Within ML-r2SCAN with HSE06's shift, amorphous Ge15In16Te30S39 (remark: a learned potential made the glass; this method failed a lab check) is found to have an estimated Tauc band gap of 0.9 eV.
Within ML-r2SCAN with HSE06's shift, amorphous Ta53Ge25Al22 oxide (remark: a learned potential made the glass; this method failed a lab check) is found to have an estimated Tauc band gap of 4.9 eV.
amorphous tungsten lanthanum aluminum magnesium oxide (La/(W+La+Al+Mg) = 0.14, Al/(W+La+Al+Mg) = 0.09, Mg/(W+La+Al+Mg) = 0.09) was studied in ML-r2SCAN with HSE06's shift (remark: a learned potential made the glass; this method failed a lab check), where its estimated Tauc band gap equals 4.3 eV.
amorphous Hf78Lu22 oxynitride with 50% N was studied in ML-r2SCAN with HSE06's shift (remark: a learned potential made the glass; this method failed a lab check), where its estimated Tauc band gap equals 3.2 eV.
amorphous YON (44.4 at.% Y, 33.3 at.% O and 22.2 at.% N) was studied in ML-r2SCAN with HSE06's shift (remark: a learned potential made the glass; this method failed a lab check), where its estimated Tauc band gap equals 3.0 eV.
Within ML-r2SCAN with HSE06's shift, amorphous Ta44Ge36Hf20 oxide (remark: a learned potential made the glass; this method failed a lab check) is found to have an estimated Tauc band gap of 5.0 eV.
amorphous Si43Al26Sr20B11 oxynitride with 36% N was studied in ML-r2SCAN with HSE06's shift (remark: a learned potential made the glass; this method failed a lab check), where its estimated Tauc band gap equals 5.0 eV.
amorphous Ge–Si–Te–S (3 at.% Ge, 9 at.% Si, 78 at.% Te and 10 at.% S) was studied in ML-r2SCAN with HSE06's shift (remark: a learned potential made the glass; this method failed a lab check), where its estimated Tauc band gap equals 0.6 eV.